Q: What does ML-r2SCAN+rVV10 give for C₈H₂₀Cu₃N₂Se₁₄As₄ in P1̄?
A: The vibrational free energy at 600 K is 37 meV atom⁻¹.

Task: estimate the ML-DFT-r2SCAN result for Ir₅Sr₂Si₄ in Fmmm.
Answer: Fermi-surface rms average of v_F 5.30 ×10⁵ m/s

Task: estimate the ML-r2SCAN+rVV10 result for NaLiPaSe3 in P21/m (at 300 K).
Answer: lattice thermal diffusivity α_L 0.94 mm²/s

Q: What does ML-r2SCAN+U and HSE06 give for Sc₄P₂O₉ in Cmm2?
A: The birefringence is 0.077.